Surrogate-model predictions

ML-predicted r2SCAN+rVV10 predicts that the K2UO4(001)/YPtSb(100) interface has an ideal work of separation of 0.42 J/m2. ML-predicted r2SCAN+rVV10 gives the TaSi2(10-10)/AuZn(100) interface an ideal work of separation of 2.72 J/m2. ML-predicted r2SCAN+rVV10 predicts that the Ag(100)/NaH(100) interface (remark: this method failed a lab check: work of separation) has an ideal work of separation of 0.71 J/m2. ML-predicted r2SCAN+rVV10 predicts that the AlAs(110)/Rb2TeCl6(110) interface has an ideal work of separation of 0.76 J/m2. ML-predicted r2SCAN+rVV10 gives Im-3m Mo(110) on Fm-3m Ac(111) an ideal work of separation of 2.85 J/m2. ML-predicted r2SCAN+rVV10 predicts that the NiGe(001)/Co2MnSi(111) interface has an ideal work of separation of 3.73 J/m2. ML-predicted r2SCAN+rVV10 predicts that the LuMg(100)/Bi4Se3(0001) interface has an ideal work of separation of 3.68 J/m2. ML-predicted r2SCAN+rVV10 predicts that the LaZn(110)/TaN(11-20) [P-6m2] interface has an ideal work of separation of 3.61 J/m2.